# Neural-network predictions

formula & space group & case & method & result \\
\hline
Sc4GeCAs & I4mm & (001) surface & ML-RPBE & RPBE adsorption energy of OH -1.3 eV \\
Zr2Al2Co4Pt & P-1 & (010) surface & ML-BEEF-vdW, on RPBE's structures & ΔE$_{ads}$ of S* (DFT, BEEF-vdW) -2.7 eV \\
Ta6V18W3SeS4 & P4mm & (103) surface & ML-r2SCAN & E$_{ads}$(F) from r2SCAN -2.5 eV \\
Mg2CoNi2Sb & P2/c & (100) surface & ML-r2SCAN & E$_{ads}$(H) from r2SCAN -0.7 eV \\
(001) Y$_4$Ga$_3$Ge surface & Cmcm, No. 63 & - & ML-RPBE & energy of oxygen adsorption with the revised Perdew–Burke–Ernzerhof (RPBE) functional -2.0 eV \\
AuMg2InSe4 & Pmn21 & (110) surface & an ML model of the study of adsorption in HSE06 (starting from r2SCAN+rVV10's structures) & energy of carbon adsorption with the Heyd–Scuseria–Ernzerhof (HSE06) functional 4.8 eV \\
(10$\bar{1}$7) Mn$_{21}$V$_3$ZnCo$_7$ surface & R$\bar{3}$m, No. 166 & - & ML-r2SCAN & CO adsorption energy using the regularized-restored SCAN (r²SCAN) functional -2.2 eV \\
Ca3Zr2O7 & I4/mmm & (001) surface & ML-RPBE & energy of hydrogen adsorption with the revised Perdew–Burke–Ernzerhof (RPBE) functional 1.1 eV \\